Estimated by a model fitted to DFT

| compound | space group | case | functional | result |
|---|---|---|---|---|
| alpha-quartz silicon dioxide | #154 | K–Nb defect pair (K<sub>i</sub>–Nb<sub>Si</sub>) | ML-HSE06 | binding energy (> 0 is attractive) for Nb<sub>Si</sub> (q = +1) + K<sub>i</sub> (q = +1) -> (Nb<sub>Si</sub>–K<sub>i</sub>) (q = +2) -0.74 eV |
| α-quartz germania | - | Ti–Ti defect pair (Ti<sub>Ge</sub>–Ti<sub>Ge</sub>) | ML-predicted HSE06 | binding energy (> 0 is attractive) for Ti<sub>Ge</sub> (q = 0) + Ti<sub>Ge</sub> (q = +1) -> (Ti<sub>Ge</sub>–Ti<sub>Ge</sub>) (q = +1) 0.39 eV |
| zinc-blende GaAs | F-43m | F on As's site next to O on As's site | ML-estimated HSE06 | binding energy (> 0 is attractive) for F<sub>As</sub> (q = 0) + O<sub>As</sub> (q = -1) -> (F<sub>As</sub>–O<sub>As</sub>) (q = -1) 0.91 eV |
| cubic diamond (carbon) | - | N–O defect pair (N<sub>i</sub>–O<sub>C</sub>) | surrogate HSE06 | binding energy (> 0 is attractive) for O<sub>C</sub> (q = 0) + N<sub>i</sub> (q = -1) -> (O<sub>C</sub>–N<sub>i</sub>) (q = -1) 3.84 eV |